These calculated values have been blurred a little, so none is exact

{"formula": "zinc-blende ZnS", "case": "Li hopping between interstitial positions, charge state +1", "xc": "approximate hybrid DFT (HSE06)", "ΔE_m for 3D migration [eV]": 0.71}
{"formula": "zinc-blende boron nitride", "case": "Ru hopping between interstitial positions, charge state +1, unpaired electrons: 1", "xc": "approximate hybrid DFT (HSE06)", "ΔE_m for 3D migration [eV]": 2.24}
{"formula": "rhombohedral lithium tantalate", "case": "As hopping between interstitial positions, charge state +5", "xc": "approximate DFT (r2SCAN)", "remark": "The lowest form's or the saddle's largest moves, in the smaller cell and then in HSE06, add up to over 0.8 Å, so HSE06's value is less sure", "ΔE_m for 3D migration [eV]": 3.21}
{"formula": "corundum aluminum oxide", "case": "Ge hopping between interstitial positions, charge state +4", "xc": "approximate hybrid DFT (HSE06)", "ΔE_m for 3D migration [eV]": 3.5}
{"formula": "zinc-blende aluminum arsenide", "case": "Zr hopping between interstitial positions, charge state +1, unpaired electrons: 3", "xc": "approximate DFT (r2SCAN)", "remark": "If the spin changes on the way, to 1 unpaired electrons, the barrier in r2SCAN could be as low as 1.82 eV", "ΔE_m for 3D migration [eV]": 1.94}
{"formula": "orthorhombic yttrium trifluoride", "case": "O hopping between interstitial positions, charge state 0", "xc": "approximate hybrid DFT (HSE06)", "ΔE_m for 3D migration [eV]": 0.43}
{"formula": "rock-salt zirconium mononitride", "case": "vacancy-assisted diffusion of substitutional O on N sites", "xc": "approximate DFT (r2SCAN)", "ΔE_m for 3D migration [eV]": 3.71}
{"formula": "Ga2O3", "sg": "C2/m", "case": "Sn migration by the vacancy mechanism, β-phase, on Ga's site, paired with a vacancy of Ga, charge -2", "xc": "approximate DFT (r2SCAN)", "remark": "r2SCAN's barrier changed by -0.33 eV from the smaller supercell to the larger, so it may not be converged in the cell's size", "migration energy along [0 1 0] [eV]": 2.84}
{"formula": "zircon-type ZrSiO4", "case": "Pt hopping between interstitial positions, charge state +2", "xc": "approximate DFT (r2SCAN)", "migration energy along [0 0 1] [eV]": 1.05}
{"formula": "orthorhombic disilicon dinitride oxide", "case": "Zn hopping between interstitial positions, charge state 0", "xc": "approximate DFT (r2SCAN)", "migration energy along [0 0 1] [eV]": 0.41}
{"formula": "zinc-blende indium(III) phosphide", "case": "Zr hopping between interstitial positions, charge state +4", "xc": "approximate hybrid DFT (HSE06)", "ΔE_m for 3D migration [eV]": 2.95}
{"formula": "Ge", "sg": "Fd-3m", "case": "Sn migration by the interstitial mechanism, diamond-cubic, charge 0", "xc": "approximate hybrid DFT (HSE06)", "remark": "The lowest form's or the saddle's largest moves, in the smaller cell and then in HSE06, add up to over 0.8 Å, so HSE06's value is less sure", "ΔE_m for 3D migration [eV]": 1.12}
{"formula": "HfSiO4", "sg": "I41/amd", "case": "F migration by the interstitial mechanism, zircon-type, charge -1", "xc": "approximate DFT (r2SCAN)", "migration energy along [0 0 1] [eV]": 0.11}
{"formula": "zinc-blende cadmium telluride", "case": "Ag hopping between interstitial positions, charge state +1", "xc": "approximate DFT (r2SCAN)", "ΔE_m for 3D migration [eV]": 0.01}
{"formula": "4H-silicon carbide", "case": "Mn hopping between interstitial positions, charge state +2, unpaired electrons: 5", "xc": "approximate hybrid DFT (HSE06)", "migration energy in the (0 0 1) plane [eV]": 2.15}
{"formula": "tetragonal stannous oxide", "case": "Cl hopping between interstitial positions, charge state +1", "xc": "approximate DFT (r2SCAN)", "migration energy in the (0 0 1) plane [eV]": 1.08}